Approximate values from a learned model for known or invented materials (not simulated directly)

monoclinic Gd2Hf2Sc4O13 in C2/m, no. 12, neutral Vac_O, oxygen chemical potential at its upper limit by ML-HSE06 => E_f 6.41 eV
triclinic SrTi6O13 in P-1, no. 2 by ML-r2SCANh => ε_inf 5.20
cubic Ti6ZnIn in Pm-3, no. 200, (210)-oriented surface by ML-PBEsol => work function φ 3.97 eV
orthorhombic K2PtS2 (011)/antiperovskite Sr3BiN (100), coincidence cell 3 by ML-r2SCAN+rVV10 with HSE06 band edges => valence-band edge of K2PtS2 above that of Sr3BiN -2.04 eV
monoclinic Ga7RhO12 in C2/c, no. 15, (111)-oriented surface by ML-r2SCAN => VBM depth below vacuum 5.71 eV
cubic In3Zn3N in Fd-3m, no. 227, (111)-oriented surface by ML-r2SCAN+rVV10 => E_surf 0.65 J/m2
Fm-3m VH2(111) on Pnma CoB(110), fit 4 by ML-r2SCAN+rVV10 (remark: this method failed a lab check) => separation work 3.14 J/m2
monoclinic Cu3Ta7O19 in P21/m, no. 11, (100)-oriented surface, from the bulk band edges by ML-r2SCAN+U => VBM depth below vacuum 5.82 eV
tetragonal CsCdAs in P4/nmm, no. 129, (001)-oriented surface by ML-r2SCAN => E_surf 0.11 J/m2
monoclinic LiCoF4 in P21/c, no. 14 by ML-HSE06 => estimated bandgap energy 4.20 eV
orthorhombic CsTiF5 in Imma, no. 74 by ML-DD-r2SCANH with spin-orbit coupling => estimated bandgap energy 9.77 eV
orthorhombic LaGa2Al in Cmcm, no. 63 by ML-r2SCAN => estimated bandgap energy 0.00 eV
tetragonal YRh2B2C in I4/mmm, no. 139 by ML-r2SCAN => mean linear CTE at 300 K 6.8 ppm/K
tetragonal Cu2MgSnTeSe3 in I4/mmm, no. 139 by ML-GW (G0W0@HSE06) => estimated bandgap energy 0.63 eV
monoclinic Ba2TiSiP4 in C2/m, no. 12 by ML-r2SCAN and r2SCAN+rVV10 => ε_inf 10.2
monoclinic Cs2In10Sn3Te19 in C2, no. 5 by ML-r2SCAN+rVV10 => r2SCAN-BTE orientationally averaged lattice thermal conductivity at 300 K in the isotopically pure limit 0.288 W/m-K